{"compound": "Ti4NbGe3 (titanium niobium germanide)", "space_group": "I4/mcm, #140", "system": "V_{Ge}^0, germanium chemical potential at its upper limit", "method": "ML-r²SCAN", "defect formation energy [eV]": 3.25}
{"compound": "Fr2P2S6", "space_group": "Immm, #71", "method": "ML-HSE06", "estimated band gap [eV]": 2.96}